Estimates, from a fitted model

Columns: ML-estimated lattice thermal conductivity [W/(m K)]; ML-estimated modulus of compression [gigapascals]; ML-estimated highest phonon frequency [cm⁻¹]
Au0.17K0.83InTe2 0.394 18 200
Ta0.81Co0.75Cu0.25Sb 2.62 140 300
CaTiNi2Sb2 3.16 90 276
KTmSn2Se3S3 1.25 26 337
BaCoGe2 2.50 60 280
TiGeTe3 1.45 34 290
DyFe4Sb12 1.26 90 257
LuNi0.8Co0.2Sb 3.81 100 214
Ar0.7K0.3 1.82 5.3 245
CsDyTe4 1.01 29 184
Al0.2085In1.8765S3 1.83 58 420
La4BiClO7 1.95 80 590
Eu0.9504Ca0.0096Cd4Sb11.94 0.78 41 176
MoMnSb [No. 62] 6.4 110 265
GdCr0.05InCu0.95 2.68 72 190
CdCr5S8 6.0 90 395
Mg1.11Mn0.72Zn0.18As0.99 3.56 58 318
CaAg4Sb2 0.63 57 172
LaCo0.72Ni0.08Bi2.03 1.28 70 196
Ho0.8Li0.2Ni0.92Bi [F-43m] 2.01 90 260
ErV4Al8 10.0 120 403
Al2Pt5S 1.93 200 384
RuGe0.5Sb2Te0.5 2.00 90 254
Te2Rh3Ag9P7 1.00 90 373
Fe0.91Cr0.09Sb2 2.81 90 272
Sr2BeP2 2.73 54 592
Mg3CoSb3 2.01 52 290
Ca5Sb6Ga2 1.20 44 234
Ba3InSb3 0.74 30 164
Mg1.8Hg1.2Sb1.5Bi0.49Te0.01 0.62 45 212
NaSi13 8.8 79 521
Cu0.68Ag0.32InTe2 2.08 40 181